Surrogate-model predictions

| Crystal | Method | Remark | Result |
|---|---|---|---|
| orthorhombic Ag3Sn (100) on tetragonal PtS (110) | ML-r2SCAN+rVV10 | this method failed a lab check: work of separation | interface separation energy 1.59 J/m^2 |
| Pm-3m RuAl(111) on Im-3m Na(100) | ML-r2SCAN+rVV10 | - | interface separation energy 1.7 J/m^2 |
| tetragonal Nb3B2 (100) on tetragonal Ta2Ni (110) | ML-r2SCAN+rVV10 | - | interface separation energy 4.77 J/m^2 |
| orthorhombic ZrGe2 (010) on TiAl3-type NbGa3 (112) | ML-r2SCAN+rVV10 | - | interface separation energy 3.15 J/m^2 |
| P6/mmm TiB2(0001) on Fm-3m NdSb(100) | ML-r2SCAN+rVV10 | - | interface separation energy 2.52 J/m^2 |
| orthorhombic ZnSb (010) on cubic ZnFe2O4 (110) | ML-r2SCAN+rVV10 | - | interface separation energy 1.09 J/m^2 |
| P63/mmc Hf(10-11) on P-62m Pd2Si(11-21) | ML-r2SCAN+rVV10 | - | interface separation energy 3.98 J/m^2 |
| Re(0001) on TiO2(101) (anatase structure) | ML-r2SCAN+rVV10 | this method failed a lab check: a work of adhesion's change between two substrates | work of interfacial separation per unit area 1.29 J/m^2 |